Task: estimate the ML-r²SCAN result for amorphous Al39Sn32Ca29 oxynitride with 10% N (remark: a learned potential made the glass).
Answer: static k value 12.5